These calculated values have been blurred a little, so none is exact

{"compound": "beryllium oxide", "space_group": "P6_3mc", "system": "diffusion of the S_O-V_O complex, wurtzite, q=+2", "method": "approximate r2SCAN", "(0 0 1) in-plane migration barrier [eV]": 2.6}
{"compound": "SnO", "space_group": "P4/nmm", "system": "Ge migration by the interstitial mechanism, tetragonal, charge 0", "method": "approximate HSE06", "(0 0 1) in-plane migration barrier [eV]": 0.86}
{"compound": "zinc sulfide", "space_group": "F-43m", "system": "migration of the germanium interstitial, zinc-blende, q=+2", "method": "approximate HSE06", "remark": "The lowest form's or the saddle's largest moves, in the smaller cell and then in HSE06, add up to over 0.8 Å, so HSE06's value is less sure", "migration energy (Em) for three-dimensional transport [eV]": 0.16}
{"compound": "GaAs", "space_group": "F-43m", "system": "B migration by the vacancy mechanism, zinc-blende, on Ga's site, paired with a vacancy of Ga, charge -3", "method": "approximate HSE06", "migration energy (Em) for three-dimensional transport [eV]": 3.57}
{"compound": "Cu2O", "space_group": "Pn-3m", "system": "Zn migration by the interstitial mechanism, cuprite, charge +2", "method": "approximate r2SCAN", "remark": "In r2SCAN a form with the displaced host atom further from the guest, or the host further rearranged, lies up to 0.1 eV below the lowest compact form; The lowest form's or the saddle's largest moves, in the smaller cell and then in HSE06, add up to over 0.8 Å, so HSE06's value is less sure", "migration energy (Em) for three-dimensional transport [eV]": 0.51}
{"compound": "titanium dioxide", "space_group": "P4_2/mnm", "system": "migration of the bromine interstitial, rutile, q=+1", "method": "approximate r2SCAN", "migration energy (Em) for three-dimensional transport [eV]": 0.91}
{"compound": "yttrium fluoride", "space_group": "Pnma", "system": "migration of the palladium interstitial, orthorhombic, q=0", "method": "approximate HSE06", "barrier to migration in the [0 1 0] direction [eV]": 0.63}
{"compound": "YAG", "space_group": "Ia-3d", "system": "migration of the calcium interstitial, garnet, q=+2", "method": "approximate r2SCAN", "migration energy (Em) for three-dimensional transport [eV]": 1.09}
{"compound": "indium oxide", "space_group": "Ia-3", "system": "diffusion of the La_In-V_In complex, bixbyite, q=-3", "method": "approximate r2SCAN", "migration energy (Em) for three-dimensional transport [eV]": 2.58}
{"compound": "Y2O3", "space_group": "Ia-3", "system": "In migration by the interstitial mechanism, bixbyite, charge +1", "method": "approximate HSE06", "migration energy (Em) for three-dimensional transport [eV]": 1.08}
{"compound": "La2O3", "space_group": "P-3m1", "system": "He migration by the interstitial mechanism, hexagonal, charge 0", "method": "approximate r2SCAN", "remark": "The lowest form's or the saddle's largest moves, in the smaller cell and then in HSE06, add up to over 0.8 Å, so HSE06's value is less sure", "(0 0 1) in-plane migration barrier [eV]": 1.38}
{"compound": "hafnium oxide", "space_group": "Pca2_1", "system": "migration of the silicon interstitial, polar orthorhombic, q=0", "method": "approximate HSE06", "barrier to migration in the [0 0 1] direction [eV]": 1.38}
{"compound": "tin dioxide", "space_group": "P4_2/mnm", "system": "migration of the bromine interstitial, rutile, q=-1", "method": "approximate r2SCAN", "remark": "In r2SCAN a form with the displaced host atom further from the guest, or the host further rearranged, lies up to 0.5 eV below the lowest compact form", "barrier to migration in the [0 0 1] direction [eV]": 0.14}
{"compound": "iridium", "space_group": "Fm-3m", "system": "diffusion of the Au_Ir-V_Ir complex, fcc", "method": "approximate r2SCAN", "migration energy (Em) for three-dimensional transport [eV]": 2.64}
{"compound": "gallium oxide", "space_group": "C2/m", "system": "diffusion of the F_O-V_O complex, β-phase, q=+1", "method": "approximate r2SCAN", "barrier to migration in the [0 1 0] direction [eV]": 3.37}
{"compound": "magnesium oxide", "space_group": "Fm-3m", "system": "migration of the boron interstitial, rock-salt, q=-1, unpaired electrons: 2", "method": "approximate HSE06", "migration energy (Em) for three-dimensional transport [eV]": 3.06}
{"compound": "yttrium oxyfluoride", "space_group": "R-3m", "system": "migration of the gallium interstitial, rhombohedral, q=+3", "method": "approximate r2SCAN", "remark": "In r2SCAN a form with the displaced host atom further from the guest, or the host further rearranged, lies up to 0.4 eV below the lowest compact form; In r2SCAN the search met a form with two or more host atoms on other elements' sites, 2.1 eV under the path's top", "(0 0 1) in-plane migration barrier [eV]": 1.65}
{"compound": "gallium phosphide", "space_group": "F-43m", "system": "migration of the lanthanum interstitial, zinc-blende, q=+3", "method": "approximate r2SCAN", "migration energy (Em) for three-dimensional transport [eV]": 0.95}
{"compound": "zinc selenide", "space_group": "F-43m", "system": "migration of the titanium interstitial, zinc-blende, q=+1, unpaired electrons: 3", "method": "approximate r2SCAN", "remark": "The search reached its limit of time before it had tried every likely hop, so a lower path is likelier than usual; If the spin changes on the way, to 1 unpaired electrons, the barrier in r2SCAN could be as low as 1.28 eV", "migration energy (Em) for three-dimensional transport [eV]": 0.96}
{"compound": "Si3N4", "space_group": "P63/m", "system": "Ag migration by the interstitial mechanism, β-phase, charge +1", "method": "approximate HSE06", "barrier to migration in the [0 0 1] direction [eV]": 0.33}
{"compound": "boron nitride", "space_group": "F-43m", "system": "migration of the tantalum interstitial, zinc-blende, q=+2, unpaired electrons: 1", "method": "approximate r2SCAN", "migration energy (Em) for three-dimensional transport [eV]": 2.46}
{"compound": "indium phosphide", "space_group": "F-43m", "system": "diffusion of the Sn_In-V_In complex, zinc-blende, q=-2", "method": "approximate r2SCAN", "migration energy (Em) for three-dimensional transport [eV]": 1.82}
{"compound": "silicon carbide", "space_group": "P6_3mc", "system": "migration of the oxygen interstitial, 4H, q=-2", "method": "approximate HSE06", "(0 0 1) in-plane migration barrier [eV]": 2.64}
{"compound": "HfSiO4", "space_group": "I41/amd", "system": "Ge migration by the interstitial mechanism, zircon-type, charge 0", "method": "approximate HSE06", "remark": "The lowest form's or the saddle's largest moves, in the smaller cell and then in HSE06, add up to over 0.8 Å, so HSE06's value is less sure", "barrier to migration in the [0 0 1] direction [eV]": 0.25}